Machine-learning estimates, not calculations

formula; space group; case; functional; remark; result
Hf0.5Zr0.5O2 in hafnia's polar orthorhombic form, with Hf and Zr in alternate (001) planes; -; K on Zr's site next to Y on Hf's site; surrogate HSE06; shallow levels aren't counted; transition level for -2/-4 relative to the VBM 1.93 eV
C; Fd-3m; Cd_C-V_C pair [0], diamond-cubic; ML-predicted r2SCAN; -; rate-limiting migration barrier 9.79 eV
zircon (ZrSiO4); -; complex of Ga in place of one Si atom and substitutional Na on the Si sublattice; ML-estimated HSE06; shallow levels aren't counted; ε(-1/-2) above the valence band maximum 1.73 eV
m-HfO2; -; 1NN complex of a single Zr atom replacing Hf with the H interstitial; estimated HSE06; -; binding energy evaluated at the host's own trapped hole's level 0.01 eV
wurtzite GaN; -; vacancy left by a missing N atom in the first coordination shell of an interstitial Li atom; surrogate HSE06; shallow levels aren't counted; transition level above valence band (+2/+1) 2.38 eV
Cu2O; Pn-3m; W migration by the interstitial mechanism, cuprite, charge +1; estimated r2SCAN; -; migration energy 0.89 eV
GaSb; -; Ga-site Ti with an adjacent Ga vacancy in charge state +1, zinc-blende; ML-predicted r2SCAN; -; migration barrier 1.75 eV
4H-SiC; -; interstitial Cu atoms, q = -1; ML-estimated r2SCAN; -; migration barrier 1.51 eV
tetragonal GeO2; -; Al on Ge's site next to Zr on Ge's site; ML-estimated HSE06; shallow levels aren't counted; thermodynamic 0/-1 level above the valence band 0.33 eV
WSe2; -; interstitially diffusing Pt in the +2 charge state, bulk 2H; ML-HSE06; -; migration energy 1.26 eV
monoclinic ZrO2; -; B on Zr's site next to Se on O's site; estimated HSE06; shallow levels aren't counted; depth of the -1/-3 level below the CBM 0.01 eV
wurtzite ZnO; P63mc; nearest-neighbor pair of P on the O site and As substituting for O; estimated HSE06; -; binding energy associated with As_O(0) + P_O(+1) → As_O–P_O(+1) 1.7 eV
sapphire (Al2O3); -; substitutional Zr on the Al site directly beside the In_Al substitutional defect; ML-estimated HSE06; -; binding energy with the Fermi level at the conduction band's bottom 0.83 eV
AlAs; F-43m; Sb migration by the interstitial mechanism, zinc-blende, charge +3; ML-estimated r2SCAN; -; hopping barrier for long-range diffusion 1.73 eV
anatase TiO2; -; C_O-V_O pair; ML-HSE06; -; binding energy (positive if they attract) (C_O(+6) + v_O(+2) → C_O–v_O(+8)) -0.73 eV
BAs; -; diffusing Si interstitials carrying total charge 0, zinc-blende; ML-r2SCAN; -; hopping barrier for long-range diffusion 1.16 eV
diamond-cubic Ge; Fd-3m; As substituting for Ge with a single Be interstitial as its nearest neighbour; ML-predicted HSE06; -; complex binding energy, As_Ge(+1) + Be_i(0) → As_Ge–Be_i(+1) 0.42 eV
zinc-blende CdTe; -; La on Cd's site next to Sc on Cd's site; ML-predicted HSE06; -; binding energy in the neutral charge state -0.19 eV
diamond cubic Si; -; Be_i-Cr_i pair; estimated HSE06; -; charge-conserving binding energy for Be_i(+1) + Cr_i(+1) → Be_i–Cr_i(+2) 0.39 eV
bixbyite In2O3; Ia-3; complex of substitutional Be on the In sublattice and an extra, interstitial Mn atom; surrogate HSE06; shallow levels aren't counted; energy of the +2/+1 transition above the valence band top 1.97 eV
wurtzite AlN; P63mc; Sc_Al-Al_i pair; surrogate HSE06; -; binding energy of the complex formed via Sc_Al(0) + Al_i(-1) → Sc_Al–Al_i(-1) 1.05 eV
rhombohedral LaAlO3; -; Pt interstitial in the +4 charge state; ML-HSE06; -; diffusion barrier 2.84 eV
β-Ga2O3; -; Li_Ga-Si_O pair; ML-estimated HSE06; shallow levels aren't counted; ε(+2/0) measured down from the conduction band edge 0.96 eV
wurtzite BeO; -; interstitially diffusing Ti carrying total charge +2; estimated r2SCAN; -; kinetic barrier to long-range diffusion 1.52 eV
zinc-blende GaAs; -; single Ta atom replacing Ga directly beside one Ge atom in place of a host Ga atom; ML-estimated HSE06; shallow levels aren't counted; ε(+3/+2) − E_V 0.32 eV
α-SnO; P4/nmm; Re at a site normally held by Sn adjacent to a single C interstitial; ML-HSE06; -; binding energy at E_F = mid-gap 0.46 eV
zinc-blende SiGe; -; nearest-neighbour pair of the Ge monovacancy and the Ag-on-Si substitution, an ordered alloy; surrogate HSE06; -; energy gain upon Ag_Si(-1) + v_Ge(0) → Ag_Si–v_Ge(-1) 2.4 eV
Si2N2O; Cmc21; single Mn interstitial directly beside one Sn atom in place of a host Si atom; surrogate HSE06; shallow levels aren't counted; transition level for +2/+1 relative to the VBM 1.59 eV
bixbyite Sc2O3; -; Mg on Sc's site next to interstitial Na; ML-estimated HSE06; -; charge-conserving binding energy for Mg_Sc(-1) + Na_i(+1) → Mg_Sc–Na_i(0) 0.59 eV
MgO; Fm-3m; complex of a Sn_Mg substitution and interstitial hydrogen; estimated HSE06; shallow levels aren't counted; ε(+1/0) referenced to the valence band edge 5.09 eV
BN; -; mobile interstitial Pt, q = +1, hexagonal; ML-predicted HSE06; -; migration enthalpy 0.39 eV
rock-salt TaC; -; Cu on the C site paired with a C vacancy; ML-estimated r2SCAN; -; hopping barrier for long-range diffusion 3.79 eV